{"compound": "LiPtVO₄", "space_group": "R3c", "method": "ML-r2SCAN+U", "hole mass [m0]": 2.6}
{"compound": "I4/mmm SrO2(001) on Fd-3m Si(100), fit 2", "method": "ML-r2SCAN+rVV10 with HSE06 band edges", "valence band offset of SrO₂ with respect to Si [eV]": -1.1}
{"compound": "YIn₅As₆", "space_group": "Cm", "method": "ML-TASK", "predicted energy gap [eV]": 1.0}
{"compound": "Ga₀.₃₁₂₅Al₀.₆₈₇₅Sb/In₀.₆₈₇₅Al₀.₁₂₅Ga₀.₁₈₇₅As₀.₃₁₂₅P₀.₆₈₇₅ heterostructure grown on InP(001)", "method": "ML-HSE06 + spin-orbit coupling", "remark": "this method failed a lab check", "conduction band offset of In₀.₆₈₇₅Al₀.₁₂₅Ga₀.₁₈₇₅As₀.₃₁₂₅P₀.₆₈₇₅ with respect to Al₀.₆₈₇₅Ga₀.₃₁₂₅Sb [eV]": -0.5}
{"compound": "Cu₂TcPd₂Br₁₀", "space_group": "P2/m", "method": "ML-HSE06 hybrid DFT", "predicted energy gap [eV]": 1.1}
{"compound": "Pbcn Mo2C(101) on Imm2 SrSi6N8(010)", "method": "ML-r2SCAN+rVV10", "remark": "this method failed a lab check", "separation work [J m⁻²]": 2.8}
{"compound": "non-crystalline Ge–Se (68 at.% Ge and 32 at.% Se)", "method": "ML-r2SCAN with HSE06's shift", "remark": "a learned potential made the glass; this method failed a lab check", "predicted Eg (Tauc) [eV]": 0.5}
{"compound": "Na₂GeTe₄", "space_group": "Pnma", "method": "ML-r2SCAN+rVV10", "hole mass [m0]": 0.9}
{"compound": "Zr6MnBi4I8", "space_group": "Pnnm", "method": "ML-HSE06 hybrid DFT", "predicted energy gap [eV]": 0.2}
{"compound": "Sc4InN5", "space_group": "C2/m", "method": "ML-r2SCAN meta-GGA", "bulk modulus B [GPa]": 203}
{"compound": "a-Fe–Co–Zr (47 at.% Fe, 41 at.% Co and 12 at.% Zr)", "method": "ML-r2SCAN meta-GGA", "remark": "a learned potential made the glass", "per-atom formation energy [eV atom⁻¹]": 0.0}
{"compound": "AcPS₄·H₂S", "space_group": "C2/c", "method": "ML-r2SCAN+U", "bulk modulus B [GPa]": 21}
{"compound": "UZr₄N₅", "space_group": "I4/m", "method": "ML-r2SCAN meta-GGA", "bulk modulus B [GPa]": 243}
{"compound": "Rb₄CdGe₂Te₃S₄", "space_group": "P2₁", "method": "ML-HSE06+D3", "predicted energy gap [eV]": 2.5}
{"compound": "β-Al₁.₂₅In₀.₅Ga₀.₂₅O₃/β-AlGa₀.₇₅In₀.₂₅O₃ heterostructure grown on β-Ga₂O₃(001)", "method": "an ML model of a dielectric-dependent hybrid + spin-orbit coupling", "remark": "this method failed a lab check", "conduction band offset of β-AlIn₀.₂₅Ga₀.₇₅O₃ with respect to β-Al₁.₂₅In₀.₅Ga₀.₂₅O₃ [eV]": 0.1}
{"compound": "W", "system": "dilute S impurity", "method": "ML-r2SCAN meta-GGA", "ΔH_sol (elemental solute reference) [eV]": 2.8}
{"compound": "Al₂ZnCu₇Ni₈", "space_group": "P4₂/mcm", "method": "ML-r2SCAN meta-GGA", "E_f [eV atom⁻¹]": -0.2}
{"compound": "GaNbO4", "space_group": "C2/m", "system": "Si on O's site, in the growth that favours it most", "method": "ML-r2SCAN with HSE06 band edges", "remark": "further charges may be stable", "ΔHf (EF = E_VBM + Eg/2) [eV]": 2.9}
{"compound": "non-crystalline Ge–Se–S (29 at.% Ge, 44 at.% Se and 27 at.% S)", "method": "ML-r2SCAN+D3", "remark": "a learned potential made the glass", "predicted bandgap energy with band tails omitted [eV]": 1.9}
{"compound": "LuF₁₁", "space_group": "Pm3̄m", "method": "ML-r2SCAN, quasi-harmonic to first order", "mean linear thermal expansion coefficient at 300 K from r2SCAN [10⁻⁶/K]": 29}
{"compound": "AgAuZn₆", "space_group": "R3̄", "method": "ML-r2SCAN meta-GGA", "predicted energy gap [eV]": 0.0}
{"compound": "TiC(001)–Ni(111) interface", "method": "ML-r2SCAN+rVV10", "remark": "this method failed a lab check", "ideal work of separation (W_sep) [J m⁻²]": 3.4}
{"compound": "Sr₂YRhO₅", "space_group": "Pna2₁", "method": "ML-HSE06 hybrid DFT", "predicted energy gap [eV]": 3.1}
{"compound": "Na₂Zn₁₂S₆O₉", "space_group": "Pmm2", "method": "ML-HSE06+D3", "predicted energy gap [eV]": 2.1}
{"compound": "Nb₂WO₈", "space_group": "P2₁3", "system": "O vacancy (V_O), in the growth that favours it most", "method": "ML-r2SCAN with HSE06 band edges", "remark": "further charges may be stable", "ΔHf (EF = E_VBM + Eg/2) [eV]": -0.8}
{"compound": "Ca₃ZnSb₃Pd₇", "space_group": "I4/mmm", "method": "ML-r2SCAN meta-GGA", "ħω_p [eV]": 3.9}
{"compound": "Si/Si0.15625Ge0.84375 on Si0.5Ge0.5(001)", "method": "ML-HSE06 + spin-orbit coupling", "remark": "this method failed a lab check", "conduction band offset of Si₀.₁₅₆₂₅Ge₀.₈₄₃₇₅ with respect to Si [eV]": 0.6}
{"compound": "P63/mcm Ti5Si3(0001) on Fd-3m TiW(111) [bcc (111)]", "method": "ML-r2SCAN+rVV10", "remark": "this method failed a lab check", "separation work [J m⁻²]": 5.3}
{"compound": "In₁₁Ni₂IrRh₂", "space_group": "R3", "method": "ML-r2SCAN meta-GGA", "remark": "without LO-TO splitting", "highest-frequency Γ mode without LO–TO splitting [cm^-1]": 215}
{"compound": "non-crystalline tin silicon magnesium oxide (Si/(Sn+Si+Mg) = 0.16, Mg/(Sn+Si+Mg) = 0.12)", "method": "ML-r2SCAN+rVV10", "remark": "a learned potential made the glass", "per-atom formation energy [eV atom⁻¹]": -2.0}
{"compound": "Ba₂Hf(BF₄)₂F₆", "space_group": "R3", "method": "ML-r2SCAN meta-GGA", "bulk modulus B [GPa]": 34}
{"compound": "CsSmMnSe₃", "space_group": "Cmcm", "system": "(100) surface plane", "method": "ML-r2SCAN meta-GGA", "surface energy per unit area [J m⁻²]": 0.5}